# Predictions of a model fitted to DFT for materials that may not exist

We ran ML-r2SCAN on a learned potential's paths on interstitial vanadium diffusion in V₃Hf (Pm-3n) (path: the easiest) and found that its activation energy for migration is 0.15 eV.

When AgGaMo2O8 (P-3m1) is calculated with ML-HSE06, the estimated band gap is 4.72 eV.

When a-HfO₂ with a Ni₃La metal gate, with 4.5 O/nm² at the interface is calculated with ML-r²SCAN (remark: a learned potential made the glass; this method failed a lab check), the Φ_m,eff is 3.83 eV.

When cubic ZrRu(100)/trigonal Sm₂O₂Se(01-11) is calculated with ML-r2SCAN+rVV10 with HSE06 band edges (remark: this method failed a lab check; 4f levels left out), the electron Schottky barrier is 0.86 eV.

When CuScSe₂ (P3m1) is calculated with ML-r2SCAN+rVV10, the effective mass of electrons is 0.85 m0.

We ran an ML model of the study of adsorption in HSE06+D4 (starting from r2SCAN's structures) on the (11-20) Sr₄RuO₆ surface (R-3c) and found that its E_ads of NH₃ (HSE06+D4) is -0.91 eV.

When the junction between AlₓGa₁₋ₓP (x = 0.125) and AlP (substrate: InP(001)) is calculated with ML-HSE06+SOC (remark: this method failed a lab check), the valence-band edge of Al₀.₁₂₅Ga₀.₈₇₅P above that of AlP is 0.51 eV.

We ran ML-r2SCAN+rVV10 on a-ZrO₂-Al₂O₃-GeO₂ (17.4 mol% GeO₂ and 16.3 mol% Al₂O₃, balance ZrO₂) (remark: a learned potential made the glass) and found that its volumetric mass density is 4.81 g/cm^3.

When SiTaNi₆ (P-6m2) is calculated with ML-r²SCAN, the shear modulus is 95 GPa.

When bcc Ta(111)/monoclinic V₂Se₉(110) is calculated with ML-r2SCAN+rVV10 with HSE06 band edges (remark: this method failed a lab check), the electron Schottky barrier is 0.77 eV.

When a-As₄₈Se₄₆Te₆ is calculated with an ML model of a learned potential, the volumetric mass density is 4.38 g/cm^3.

We ran ML-r²SCAN on the (100) surface of Sr2Ca3Al2 (C2/m) and found that its electron work function is 2.60 eV.

When YZn3 on diamond(110) is calculated with ML-r²SCAN, the interface energy is 3.75 J/m2.

When the junction between AlAs₁₋ₓPₓ (x = 0.4375) and InAs (substrate: GaP₀.₇₅Sb₀.₂₅(001)) is calculated with ML-HSE06+SOC (remark: this method failed a lab check), the valence-band edge of AlAs₀.₅₆₂₅P₀.₄₃₇₅ above that of InAs is -1.10 eV.

When Se₁₃H₁₀HgFNO₅ (P-1) is calculated with ML-r2SCAN+rVV10, the effective mass of electrons is 2.22 m0.

When ScTa₂Ag (P2/m) is calculated with ML-r²SCAN, the plasma frequency ω_p is 4.00 eV.